Surrogate-model predictions

formula	space group	case	functional	remark	result
monoclinic hafnium oxide	-	complex of arsenic replacing oxygen and aluminum replacing hafnium	ML-predicted HSE06	-	binding energy (positive if they attract) (Al_Hf(-1) + As_O(+1) → Al_Hf–As_O(0)) 1.75 eV
3C-silicon carbide	-	diffusion of the Bi_{Si}-v_{Si} complex, q = +3	surrogate r2SCAN	-	migration barrier 6.7 eV
theta-alumina	-	complex of a fluorine interstitial defect and rhenium replacing aluminum	ML-HSE06	shallow levels aren't counted	transition level above valence band (0/-1) 4.58 eV
wurtzite gallium nitride	P63mc, hexagonal	complex of zinc replacing gallium and yttrium replacing gallium	ML-HSE06	shallow levels aren't counted	transition level above valence band (0/-1) 0.4 eV
wurtzite aluminum nitride	-	complex of silicon replacing nitrogen and gallium replacing aluminum	ML-estimated HSE06	-	binding energy (positive if they attract) (between neutral defects) 0.33 eV
wurtzite zinc oxide	-	complex of sodium replacing zinc and beryllium replacing zinc	ML-predicted HSE06	shallow levels aren't counted	transition level above valence band (0/-1) 0.81 eV
ZrO2	P21/c	W migration by the interstitial mechanism, monoclinic, charge +3	ML-predicted r2SCAN	-	migration barrier 2.66 eV